Surrogate-model predictions

With surrogate DFT-HSE06, we obtain for Ca_i diffusion in ordered ferroelectric Hf0.5Zr0.5O2 (+2 charge state) a migration barrier of 2.1 eV.
With estimated DFT-r2SCAN, we obtain for P_i diffusion in wurtzite beryllium oxide (+1 charge state) a migration barrier of 1.27 eV.
With estimated DFT-HSE06, we obtain for vacancy-mediated titanium diffusion on the magnesium sublattice in magnesium oxide (-1 charge state) a migration barrier of 2.8 eV.
With ML-estimated DFT-HSE06, we obtain for vacancy-mediated nitrogen diffusion on the oxygen sublattice in polar orthorhombic hafnium oxide (+3 charge state) a migration barrier of 1.25 eV.
Calculations on W migration by the vacancy mechanism in GaAs in F-43m (zinc-blende, on Ga's site, paired with a vacancy of Ga, charge -2) with ML-estimated DFT-r2SCAN yield a migration barrier of 2.23 eV.
Calculations on Mn migration by the interstitial mechanism in GaSb in F-43m (zinc-blende, charge +1) with ML-predicted DFT-r2SCAN yield a migration barrier of 0.39 eV.
Calculations on Pd migration by the interstitial mechanism in SiGe in F-43m (ordered zinc-blende, charge +2) with estimated DFT-r2SCAN yield a migration barrier of 0.58 eV.
With ML-estimated DFT-HSE06, we obtain for K migration by the vacancy mechanism in Al2O3 in C2/m (θ-phase, on Al's site, paired with a vacancy of Al, charge -5) a migration barrier of 2.88 eV.
With ML-predicted DFT-r2SCAN, we obtain for B_i diffusion in orthorhombic yttrium fluoride (+3 charge state) a migration barrier of 1.04 eV.
Calculations on Br_i diffusion in cuprite cuprous oxide (+1 charge state) with surrogate DFT-r2SCAN yield a migration barrier of 0.35 eV.
Calculations on vacancy-mediated tin diffusion on the carbon sublattice in 4H-silicon carbide (neutral) with ML-estimated DFT-HSE06 yield a migration barrier of 5.76 eV.
With estimated DFT-r2SCAN, we obtain for Br_i diffusion in garnet YAG (+3 charge state) a migration barrier of 1.49 eV.
With ML-DFT-r2SCAN, we obtain for Hf migration by the vacancy mechanism in AlN in P63mc (wurtzite, on Al's site, paired with a vacancy of Al, charge -2) a migration barrier of 2.74 eV.
With ML-DFT-r2SCAN, we obtain for vacancy-mediated beryllium diffusion on the gold sublattice in gold a migration barrier of 0.29 eV.
Calculations on Y_i diffusion in zinc oxide (+3 charge state) with ML-DFT-HSE06 yield a migration barrier of 1.07 eV.
Calculations on C_i diffusion in cadmium telluride (-2 charge state) with ML-estimated DFT-HSE06 yield a migration barrier of 1.05 eV.
With ML-estimated DFT-r2SCAN, we obtain for Na migration by the vacancy mechanism in Ga2O3 in C2/m (β-phase, on Ga's site, paired with a vacancy of Ga, charge -5) a migration barrier of 1.96 eV.
Calculations on N migration by the interstitial mechanism in InP in F-43m (zinc-blende, charge -1) with surrogate DFT-HSE06 yield a migration barrier of 1.54 eV.
With surrogate DFT-HSE06, we obtain for Mn_i diffusion in rutile tin dioxide (+1 charge state) a migration barrier of 0.34 eV.
With ML-predicted DFT-r2SCAN, we obtain for Ba_i diffusion in rhombohedral lanthanum aluminate (+2 charge state) a migration barrier of 1.72 eV.
Calculations on W_i diffusion in rutile germanium dioxide (+2 charge state) with estimated DFT-r2SCAN yield a migration barrier of 2.05 eV.
With estimated DFT-HSE06, we obtain for Pd_i diffusion in zinc-blende boron arsenide (neutral) a migration barrier of 1.07 eV.
Calculations on F_i diffusion in zinc selenide (+1 charge state) with ML-DFT-r2SCAN yield a migration barrier of 1.08 eV.
Calculations on Ta_i diffusion in germanium (neutral) with ML-estimated DFT-HSE06 yield a migration barrier of 1.89 eV.
Calculations on vacancy-mediated nitrogen diffusion on the oxygen sublattice in tetragonal strontium titanate (+3 charge state) with ML-DFT-r2SCAN yield a migration barrier of 1.26 eV.
Calculations on Mo_i diffusion in anatase titanium dioxide (+3 charge state) with ML-predicted DFT-r2SCAN yield a migration barrier of 1.48 eV.
With ML-DFT-r2SCAN, we obtain for vacancy-mediated chlorine diffusion on the oxygen sublattice in hexagonal lanthanum oxide (+3 charge state) a migration barrier of 1.42 eV.
With surrogate DFT-r2SCAN, we obtain for Sn migration by the interstitial mechanism in ZrSiO4 in I41/amd (zircon-type, charge +2) a migration barrier of 0.66 eV.
Calculations on vacancy-mediated tellurium diffusion on the oxygen sublattice in tetragonal zirconia (neutral) with ML-predicted DFT-r2SCAN yield a migration barrier of 3.24 eV.
Calculations on vacancy-mediated molybdenum diffusion on the silicon sublattice in fluorite-type nickel disilicide with ML-predicted DFT-r2SCAN yield a migration barrier of 1.87 eV.
With ML-DFT-r2SCAN, we obtain for Ru_i diffusion in aluminum arsenide (+2 charge state) a migration barrier of 1.44 eV.